Machine-learning estimates, not calculations

Formula	Method	Remark	Result
cubic MgTe2 (110) with a cubic FeCo (110) overlayer	surrogate r²SCAN+rVV10	this method failed a lab check: work of separation	interface separation energy 1.79 J/m2
orthorhombic Zr3AlN (021) with an orthorhombic NbB (001) overlayer	surrogate r²SCAN+rVV10	-	interface separation energy 4.35 J/m2
rhombohedral CrI3 (0001) with a cubic RbBr (100) overlayer	surrogate r²SCAN+rVV10	-	interface separation energy 0.17 J/m2
tetragonal AlGaAs2 (100) [zincblende (110)] with a tetragonal TmOI (001) overlayer	surrogate r²SCAN+rVV10	-	interface separation energy 0.28 J/m2
Pb (001) on a Ta2O5 (111) substrate	surrogate r²SCAN+rVV10	this method failed a lab check: a work of adhesion's change between two substrates	work of interfacial separation per unit area 0.4 J/m2
P6/mmm YCu5(10-10) on P-6m2 WC(10-10)	surrogate r²SCAN+rVV10	-	interface separation energy 3.84 J/m2
cubic AlP (111)A with a hexagonal SrAgP (0001) overlayer	surrogate r²SCAN+rVV10	-	interface separation energy 1.22 J/m2
cubic GaSb (110) with an orthorhombic Co2Si (001) overlayer	surrogate r²SCAN+rVV10	this method failed a lab check: work of separation	interface separation energy 2.29 J/m2